monoclinic IO6Rb5 (space group C2) / ML-PBE0 / predicted bandgap: 4.04 eV